Approximate values: calculated results with some random noise added.

The segregation energy per defect obtained with approximate r2SCAN (VASP, on a learned potential's structure, cutoff ev: 450, mesh ang: 32, semicore: True) for a (10-11) grain boundary in Ru with O in hole 1 is about -1.4 eV.
As for a Σ13(320) grain boundary in Ir with S for its roomy atom, the segregation energy per defect with approximate r²SCAN comes out at about -2.6 eV.
The approximate r2SCAN (Ansatz, on a learned potential's structure, mesh ang: 32) value of the segregation energy per defect for a Ru (10-12) grain boundary with C at interstitial site 3 and substitutional S at the tight site is -1.02 eV.
The table lists the approximate r2SCAN (VASP, on a learned potential's structure, cutoff ev: 450, mesh ang: 32, semicore: True) segregation energy per defect for the Σ3(112) GB in Mo with interstitial O at site 1 in a 2× supercell as -1.29 eV.
Approximate r2SCAN (Ansatz, on a learned potential's structure, mesh ang: 45) | the Cu Σ9(114) GB with interstitial O at site 1 | segregation energy per defect | about -0.84 eV
For a Σ27(552) Mo GB with S_Mo at the small-volume site, the approximate r²SCAN segregation energy per defect is about -2.57 eV.
At the approximate HSE06 (VASP, on a learned potential's structure, coarse mesh) level, the segregation energy per defect for a Σ17(223) grain boundary in Cu with substitutional S at the loose site is -0.03 eV.
The entry for a Σ5(210) grain boundary in Ir with S in hole 1 records the approximate r2SCAN (Ansatz, on a learned potential's structure, mesh ang: 32) segregation energy per defect as -1.70 eV.
